Machine-learning estimates, not calculations

At the ML-estimated r2SCAN+rVV10 level, CaMoO₄(001) with a La(001) overlayer (remark: this method failed a lab check: a work of adhesion's change between two substrates) shows a work of separation of 1.6 J/m^2.
According to ML-estimated r2SCAN+rVV10, a HfO₂(100) [P4₂/nmc]/BiOBr(001) [P4/nmm] junction has a work of separation of 0.3 J/m^2.
According to ML-estimated r2SCAN+rVV10, P63/mmc Ti2AlN(10-10) on Fm-3m NbC(100) has a work of separation of 1.7 J/m^2.
At the ML-estimated r2SCAN+rVV10 level, a TiO(20-1) [C2/m]/Mo₂N(101) [I4₁/amd] junction shows a work of separation of 3.1 J/m^2.
According to ML-estimated r2SCAN+rVV10, I-42d MgGeAs2(001) on P-1 HfZrO4(001) [baddeleyite (001)] has a work of separation of 1.2 J/m^2.
At the ML-estimated r2SCAN+rVV10 level, a Sn(110) [I4₁/amd]/NbIr₃(110) [Pm-3m] junction shows a work of separation of 3.7 J/m^2.
At the ML-estimated r2SCAN+rVV10 level, a SrMg(110) [Pm-3m]/Ti₂N(111) [P4₂/mnm] junction shows a work of separation of 1.8 J/m^2.
At the ML-estimated r2SCAN+rVV10 level, a Sr₂Sn(100) [Pnma]/LiCoO₂(0001) [R-3m] junction shows a work of separation of 1.7 J/m^2.
According to ML-estimated r2SCAN+rVV10, P6/mmm YSi2(10-10) on Fm-3m InTe(111) has a work of separation of 1 J/m^2.
According to ML-estimated r2SCAN+rVV10, Pm-3m YMg(111) on R-3m Y2C(0001) has a work of separation of 1.6 J/m^2.
According to ML-estimated r2SCAN+rVV10, a ThN(100) [Fm-3m]/Dy(0001) [P6₃/mmc] junction has a work of separation of 2.2 J/m^2.
At the ML-estimated r2SCAN+rVV10 level, Pm-3m TmTl(100) on Fd-3m ZrW2(100) shows a work of separation of 3.6 J/m^2.
According to ML-estimated r2SCAN+rVV10, a NbSb₂(20-1) [C2/m]/Sb(0001) [R-3m] junction has a work of separation of 0.6 J/m^2.
At the ML-estimated r2SCAN+rVV10 level, a Nb₅Si₃(110) [I4/mcm]/TiGa₃(101) [I4/mmm] junction shows a work of separation of 4.1 J/m^2.
According to ML-estimated r2SCAN+rVV10, Fm-3m Ac(100) on Pnma CaZrO3(001) (remark: this method failed a lab check: work of separation) has a work of separation of 1.2 J/m^2.
At the ML-estimated r2SCAN+rVV10 level, a PrMg₂(111) [Fd-3m]/AlGaN₂(010) [Pmc2₁] [wurtzite (10-10)] junction (remark: this method failed a lab check: work of separation) shows a work of separation of 2.6 J/m^2.
According to ML-estimated r2SCAN+rVV10, Pm-3m TiTc(110) on P4/mmm TiAl(101) has a work of separation of 4.6 J/m^2.
At the ML-estimated r2SCAN+rVV10 level, a Rb₂O(111) [Fm-3m]/CaSnO₃(010) [Pnma] junction shows a work of separation of 0.7 J/m^2.
According to ML-estimated r2SCAN+rVV10, a CdSe(100) [F-43m]/SrZrO₃(100) [Pm-3m] junction has a work of separation of 1 J/m^2.
At the ML-estimated r2SCAN+rVV10 level, Pnma YScO3(100) on Fd-3m Ge(110) shows a work of separation of 1.3 J/m^2.
At the ML-estimated r2SCAN+rVV10 level, a Cu₂ZnSnSe₄(001) [I-4]/PbTiO₃(100) [Pm-3m] junction shows a work of separation of 1.2 J/m^2.
At the ML-estimated r2SCAN+rVV10 level, a NbGe₂(10-10) [P6₂22]/LaNi₂(100) [Fd-3m] junction shows a work of separation of 2.9 J/m^2.
At the ML-estimated r2SCAN+rVV10 level, TaN-terminated tungsten carbide-structured TaN(10−11) with a Ca(001) overlayer (remark: this method has passed no lab check, and failed one on pairs that react) shows a work of separation of 2.6 J/m^2.
At the ML-estimated r2SCAN+rVV10 level, a Sc₅Si₃(0001) [P6₃/mcm]/HfSe₂(0001) [P-3m1] junction (remark: this method failed a lab check: work of separation) shows a work of separation of 1.5 J/m^2.
At the ML-estimated r2SCAN+rVV10 level, a SrH₂(011) [Pnma]/SrZn₂As₂(10-11) [P-3m1] junction shows a work of separation of 0.8 J/m^2.
At the ML-estimated r2SCAN+rVV10 level, P4/mmm BaNb7O9(001) on Fm-3m PbSe(110) (remark: this method failed a lab check: work of separation) shows a work of separation of 0.8 J/m^2.
According to ML-estimated r2SCAN+rVV10, a Cr₃C(011) [Pnma]/CaTiO₃(001) [Pnma] junction (remark: this method failed a lab check: work of separation) has a work of separation of 2.4 J/m^2.
According to ML-estimated r2SCAN+rVV10, P4/nmm ThOTe(001) on I4/mmm RbAgO(110) has a work of separation of 0.3 J/m^2.
At the ML-estimated r2SCAN+rVV10 level, YOF(0001) with a Nb(110) overlayer (remark: this method failed a lab check: a work of adhesion's change between two substrates) shows a work of separation of 0.6 J/m^2.
According to ML-estimated r2SCAN+rVV10, a RuO₂(110) [P4₂/mnm]/Cu₂HgSiTe₄(001) [I-42m] junction (remark: this method failed a lab check: work of separation) has a work of separation of 0.8 J/m^2.
At the ML-estimated r2SCAN+rVV10 level, Ti₂N(101) with a Pb(111) overlayer (remark: this method has passed no lab check, and failed one on pairs that react) shows a work of separation of 2 J/m^2.
At the ML-estimated r2SCAN+rVV10 level, a NbN(10-11) [P-6m2]/Na(110) [Im-3m] junction shows a work of separation of 1.1 J/m^2.